# ML estimates

When Th<sub>2</sub>HfC<sub>2</sub>Se<sub>2</sub> (space group I4/mmm, #139) is calculated with ML-r2SCAN, the plasma frequency is 1.6 eV.
We ran ML-r2SCAN on BaCoNiSn<sub>2</sub> (space group P4/nmm, #129) and found that its plasma frequency is 2.7 eV.
We ran ML-r2SCAN on SrPdIrIn5 (space group Imm2) and found that its plasma frequency is 4.4 eV.
When Sr<sub>4</sub>Ir<sub>4</sub>O<sub>11</sub> (space group Pm, #6) is calculated with ML-r2SCAN, the plasma frequency is 1.8 eV.